Provenance: each value below was estimated by a machine-learned model emulating the named method, and none was calculated or measured. Some random noise has been added.

Based on ML-estimated r2SCAN, the dopant segregation energy (best interface site relative to the semiconductor interior, negative if the interface is preferred) for substitutional Ge in the interfacial region of WB/Si(110) (remark: an idealized interface) is estimated at -0.2 eV.
Turning to one B atom in an interstitial position sitting between the BaGe film and the Si(001) surface (remark: an idealized interface), the ML-estimated r2SCAN energy of segregation (dopant at the optimal interface site minus dopant in the semiconductor) amounts to -1.9 eV.
The ML-estimated r2SCAN number for the best-site segregation energy of the ZrVSi/Si(110) interface with a single Zn interstitial (remark: an idealized interface) is about -2.1 eV.
In ML-estimated r2SCAN, the segregation energy (negative when the best interface site is more stable than a site inside the semiconductor) associated with S at an interstitial site sitting between the amorphous Al0.9Mg0.1O1.45 film and the SiGe(001) surface (remark: an idealized interface; a learned potential made the glass) is -2.1 eV.
Q: What is the ML-estimated r2SCAN segregation energy (final minus initial energy as the dopant leaves the semiconductor interior for the best interface site) for a substitutional N atom placed at the Sr5Si3 (relaxed from COD 8101453)-on-SiGe(001) interface (remark: an idealized interface)? A: about -3.2 eV.
The predicted interface segregation energy (referenced to the dopant inside the semiconductor, negative if the best interface site attracts it) for Nb on SiGe(110) with the Mo interstitial at the interface (remark: an idealized interface), using ML-estimated r2SCAN, is about -2.3 eV.
The ML-estimated r2SCAN value of the best-site segregation energy for B occupying one Si site at the boundary between Si(001) and a film of Ti2Cu3 (relaxed from COD 1525232) (remark: an idealized interface) is about -1.9 eV.
In the ML-estimated r2SCAN description of substitutional Sn on the Si site at the ErAu/Si(111) interface (remark: an idealized interface), the interface segregation energy is about -0.8 eV.
What does ML-estimated r2SCAN give for the segregation energy (energy change on moving the dopant from inside the semiconductor to its most stable interface site) of interstitial F at the Ge(001) face beneath a layer of LaRh3 (relaxed from COD 1539391) (remark: an idealized interface)? -2.25 eV.
For the interfacial segregation energy for the CuSe2/Ge(111) interface with interstitial Ni (remark: an idealized interface), the ML-estimated r2SCAN value is -0.90 eV.
We consider an interface between Cu and Ge(110) containing a single Sn atom replacing Ge (remark: an idealized interface), for which the ML-estimated r2SCAN interface segregation energy (lowest-energy interface site minus semiconductor bulk site) is about -0.4 eV.
The bulk-to-interface transfer energy (dopant energy at the best interface site minus that in the semiconductor) obtained with ML-estimated r2SCAN for the Sc_i defect at the plane of contact between amorphous Tm0.7Al0.3O0.91N0.39 and SiGe3(001) (remark: an idealized interface; a learned potential made the glass) is about -5.09 eV.
For the CaGe/Si(001) interface with a single P atom replacing Si (remark: an idealized interface), ML-estimated r2SCAN gives the interface segregation energy (referenced to the dopant inside the semiconductor, negative if the best interface site attracts it) as -1.6 eV.
We consider an interstitial H atom placed at the SrSi (relaxed from COD 1538529)-on-Ge(001) interface (remark: an idealized interface), for which the ML-estimated r2SCAN energy of segregation (dopant at the optimal interface site minus dopant in the semiconductor) is -1.13 eV.
The table lists the ML-estimated r2SCAN segregation energy per dopant atom for the Fe_i defect at the buried interface of TiAl2-covered Si(001) (remark: an idealized interface) as -2.1 eV.
